crystal	symmetry	case	theory	remark	result
Ir3Zn deposited on a-HfSiO4, with 4.5 O/nm² at the interface	-	-	ML-DFT (r2SCAN)	a learned potential made the glass; this method failed a lab check	effective work function 5.55 eV
AgMg(110)/CdF2(111) stack	-	-	ML-r2SCAN+rVV10 with HSE06 band edges	-	electron barrier 0.09 eV
monoclinic CuMg2O3	P2_1/c	-	ML-r2SCAN+U	-	electron effective mass 3.6 m_e
monoclinic Al2In2Ga2As3P3	C2/c	-	an ML model of a calculation of effective masses (r2SCAN on HSE06's structure, without spin-orbit coupling)	-	mean hole mass 0.49 mₑ
Nb2AlC/BAs(001) interface	-	-	ML-DFT (r2SCAN)	-	interface energy 0.71 J/m²
La4Fe2GaBiO12	R32	-	ML-hybrid DFT (HSE06)	-	estimated band gap 3.33 eV
KCaPt6Au2B2	P6/mmm	(30-31) surface	ML-DFT (r2SCAN)	-	surface energy 1.27 J/m2
non-crystalline Al0.73Hf0.27OxNy (N/(N+O) = 0.14)	-	-	ML-r2SCAN with HSE06's shift	a learned potential made the glass; this method failed a lab check	estimated Tauc gap 4.81 eV